{"compound": "Al₁₂SrY₄", "space_group": "Im3̄m, No. 229", "method": "ML-r2SCAN meta-GGA", "imaginary dielectric function ε_2 (interband only) at 0.5 eV": 71}